According to ML-r²SCAN, W$_3$Ir in contact with a-HfO$_2$ (remark: a learned potential made the glass) has an unrelaxed W$_{ad}$ of 3.05 J/m².
According to ML-r²SCAN, largely disordered AgOs in contact with a-Al$_2$O$_3$ (remark: a learned potential made the glass) has an unrelaxed W$_{ad}$ of 0.93 J/m².
At the ML-r²SCAN level, In$_3$Hf in contact with a-HfO$_2$, with 4.5 interfacial O atoms per nm² (remark: a learned potential made the glass) shows an unrelaxed W$_{ad}$ of 3.03 J/m².
At the ML-r²SCAN level, ScTa in contact with a-ZrO$_2$ (remark: a learned potential made the glass) shows an unrelaxed W$_{ad}$ of 4.51 J/m².